Surrogate-model predictions

surrogate HSE06 run on monoclinic ZrO2, molybdenum-on-zirconium substitution neighboring a scandium-on-zirconium substitution (Mo(Zr)–Sc(Zr)) finished: binding energy (positive if they attract) (Fermi level at the conduction band's bottom) = -0.15 eV
ML-predicted HSE06 run on monoclinic HfO2 (P2_1/c), tungsten-on-hafnium substitution neighboring the iron interstitial (W(Hf)–Fe(i)) finished: binding energy (positive if they attract) (W_Hf(-3) + Fe_i(-1) → W_Hf–Fe_i(-4)) = 0.93 eV
ML-predicted HSE06 run on beta-Si3N4 (P63/m), P on Si's site next to Zn on Si's site finished: binding energy (positive if they attract) (P_Si(+1) + Zn_Si(0) → P_Si–Zn_Si(+1)) = 0.44 eV
ML-predicted HSE06 run on ZnSe, carbon-on-selenium substitution neighboring a phosphorus-on-selenium substitution (C(Se)–P(Se)) finished: binding energy (positive if they attract) (Fermi level at mid-gap) = -0.22 eV
ML-HSE06 run on Ge, aluminum at a substitutional site neighboring chlorine at a substitutional site (Al(Ge)–Cl(Ge)) finished: binding energy (positive if they attract) (between neutral defects) = 1.8 eV
surrogate HSE06 run on zinc-blende InP (F-43m), O on P's site next to Te on P's site finished: binding energy (positive if they attract) (between neutral defects) = 0.43 eV
ML-HSE06 run on HfZrO4 (Pc), boron-on-hafnium substitution neighboring a carbon-on-zirconium substitution (B(Hf)–C(Zr)), an ordered alloy finished: binding energy (positive if they attract) (between neutral defects) = 1.21 eV
ML-HSE06 run on AlN, sulfur-on-nitrogen substitution neighboring a tantalum-on-aluminum substitution (S(N)–Ta(Al)) finished: binding energy (positive if they attract) (S_N(+1) + Ta_Al(+1) → S_N–Ta_Al(+2)) = -0.36 eV
estimated HSE06 run on GaN, boron-on-gallium substitution neighboring a molybdenum-on-gallium substitution (B(Ga)–Mo(Ga)) finished: binding energy (positive if they attract) (B_Ga(0) + Mo_Ga(0) → B_Ga–Mo_Ga(0)) = 0.26 eV
ML-estimated HSE06 run on InGaZnO4 (P2/m), magnesium-on-gallium substitution neighboring an antimony-on-zinc substitution (Mg(Ga)–Sb(Zn)), an ordered alloy finished: binding energy (positive if they attract) (Mg_Ga(-1) + Sb_Zn(+1) → Mg_Ga–Sb_Zn(0)) = 0.46 eV
surrogate HSE06 run on 3C-SiC (F-43m), silver-on-silicon substitution neighboring antisite carbon on the silicon sublattice (Ag(Si)–C(Si)) finished: binding energy (positive if they attract) (between neutral defects) = 0.67 eV
ML-predicted HSE06 run on tungstenite (WS2) (P6_3/mmc), niobium-on-tungsten substitution neighboring a selenium-on-sulfur substitution (Nb(W)–Se(S)) finished: binding energy (positive if they attract) (Fermi level at mid-gap) = -0.06 eV
ML-predicted HSE06 run on zinc-blende GaAs (F-43m), Ga on As's site next to Mg on Ga's site finished: binding energy (positive if they attract) (between neutral defects) = 0.9 eV
ML-estimated HSE06 run on ZnO, carbon-on-zinc substitution neighboring the beryllium interstitial (C(Zn)–Be(i)) finished: binding energy (positive if they attract) (Fermi level at mid-gap) = -0.31 eV
ML-predicted HSE06 run on anatase TiO2 (I4_1/amd), sulfur-on-oxygen substitution neighboring the cobalt interstitial (S(O)–Co(i)) finished: binding energy (positive if they attract) (S_O(0) + Co_i(+2) → S_O–Co_i(+2)) = 0 eV
ML-predicted HSE06 run on c-In2O3, iron-on-indium substitution neighboring the hydrogen interstitial (Fe(In)–H(i)) finished: binding energy (positive if they attract) (Fe_In(+1) + H_i(+1) → Fe_In–H_i(+2)) = -0.18 eV